Approximate values: calculated results with some random noise added.

With the approximate r2SCAN functional, the metastable (0/-) thermodynamic transition level above the valence band edge for a C(Si)-Oᵢ pair in beta-Si₃N₄ (P6₃/m) (remark: C_Si–O_i(0) can rearrange into a lower defect; C_Si–O_i can rearrange into a lower defect) works out to about 2.09 eV.
The table lists the approximate HSE06 metastable (+/0) thermodynamic transition level above the valence band edge for an As(Si)-Sn(Si) pair in α-quartz SiO₂ (P3₂21) as about 3.9 eV.
Method: approximate r2SCAN; property: metastable (0/-) thermodynamic transition level above the valence band edge; structure: Al on Zn's site next to a vacancy of Zn in InGaZnO4 (P2/m, an ordered alloy); value: about -0.38 eV.
Turning to V(O) in sinoite (Si₂N₂O), the approximate PBE0 metastable (2+/+) thermodynamic transition level above the valence band edge amounts to about 1.99 eV.
